In place of calculations or measurements, all entries below give a machine-learned model's estimate of what the named method would yield. Some random noise has been added.

Our surrogate HSE06 estimate of the Eb for neutral defects (> 0 is attractive) for the Oᵢ–Al_{Mg} pair in B1 magnesia is about 4.2 eV.
Checked the surrogate HSE06 pairing energy (positive = bound) for neutral pair from neutral constituents for a S atom occupying an O lattice site neighboring a Br atom occupying an O lattice site in beta-gallium oxide (C2/m, no. 12) and got about -1.2 eV.
Using surrogate HSE06, we find that the pairwise binding energy for an extra Al atom on the monolayer directly beside an extra Mn atom on the monolayer in monolayer WSe₂ (remark: all defects neutral) is 2.76 eV.
The binding energy of the complex for neutral defects (positive = bound) that surrogate HSE06 assigns to the (Mg(Hf) + Va(O)) complex in zircon-type HfSiO4 is 6.06 eV.
For the binding energy (positive if they attract) (between neutral defects) of a vacancy of O next to interstitial C in alpha-SnO (P4/nmm), surrogate HSE06 yields 1.95 eV.
Evaluating the binding energy (positive if they attract) (between neutral defects) for a Cu interstitial defect complexed with La incorporated on the Zn sublattice in B4 zinc(II) oxide with surrogate HSE06 gives 0.5 eV.
Surrogate HSE06 puts the binding energy (energy released when two neutral defects form a neutral pair) for the Si-on-Se substitution and one O atom in place of a host Se atom in adjacent positions in the monolayer MoSe₂ lattice at 0.0 eV.
The value we adopt for the surrogate HSE06 association energy (neutral pair from neutral constituents, positive if bound) of interstitial Cu next to interstitial Zn in rutile SnO2 (P42/mnm) is -0.1 eV.
For the (Co_Zn + Mn_Zn) complex in ZnTe, the binding energy (positive if they attract) (between neutral defects) expected from surrogate HSE06 is 1.3 eV.
Within surrogate HSE06, the pair binding energy (positive if bound) for neutral defects for an Ag–Cr defect pair (Ag_i–Cr_i) in zinc-blende ZnSe (F-43m) comes to about 0.49 eV.
Surrogate HSE06 binding energy of the complex for neutral pair from neutral constituents (positive if bound) for the oxygen self-interstitial next to substitutional nickel on the aluminum site in rhombohedral LaAlO3 (R-3c): -0.05 eV.
[surrogate HSE06] The binding energy (positive if they attract) (between neutral defects) for interstitial S next to interstitial W in zinc-blende ZnSe (F-43m) is 2.3 eV.
The short answer is that the surrogate HSE06 association energy for neutral defects (energy released on pairing) for Ti in an interstitial position next to Cu in an interstitial position in cubic yttrium sesquioxide is 0.85 eV.
Property: binding energy (positive if they attract) (between neutral defects); system: the V_{Zn}–Na_{i} pair in ZnTe (F-43m); surrogate HSE06 value: about 3.1 eV.
For Sc_Zn–Si_Zn in cubic ZnTe, the Eb (isolated defects minus complex) for neutral defects expected from surrogate HSE06 is 0.75 eV.
For a F–H defect pair (F_i–H_P) in GaP, surrogate HSE06 gives the association energy (neutral defects, isolated defects minus complex) as 2.77 eV.
If you need the binding energy E<sub>b</sub> (neutral pair from neutral constituents, isolated defects minus complex) for the (Cu<sub>i</sub> + Co<sub>i</sub>) complex in tungstenite (WS<sub>2</sub>) (P6<sub>3</sub>/mmc), surrogate HSE06 gives 0.4 eV.
